1. Mg6Ge2N (Fm-3m): ML-r²SCAN B0 66 GPa
2. Nb16Fe5Cu15Pd (F-43m): ML-GGA-PBEsol B0 193 GPa